According to ML-r2SCAN+U, Sr₃Mn₂AmO₈ (strontium manganese americium oxide) in Amm2 has a plasma energy ħω_p of 1.98 eV.
At the ML-r2SCAN+rVV10 level, Y₅BS₂ in Pbam shows a plasma energy ħω_p of 1.90 eV.